At the ML-DFT (r2SCAN) level, ScTi13As2Ru2Rh2 (C2/m) shows a ΔEf of -0.6 eV per atom.
According to ML-DFT (r2SCAN), F8HfIn2 (P-3m1) has a ΔEf of -3.1 eV per atom.
At the ML-HSE06+D3 level, SrCdOS (P4/nmm) shows a ΔEf of -1.8 eV per atom.
According to ML-r²SCAN+rVV10, Ca10S3I10O2 (Pnma) has a ΔEf of -2.2 eV per atom.
At the ML-r²SCAN+rVV10 level, K2Mo2O4S4Sr (Cmce) shows a ΔEf of -1.9 eV per atom.
According to ML-DFT (r2SCAN), Al2AuCo2 (P4/mbm) has a ΔEf of -0.2 eV per atom.
At the ML-r²SCAN+rVV10 level, Ni22S4Sn7 (Cm) shows a ΔEf of -0.2 eV per atom.
At the ML-DFT (r2SCAN) level, AgHgO2 (C2/m) shows a ΔEf of -0.2 eV per atom.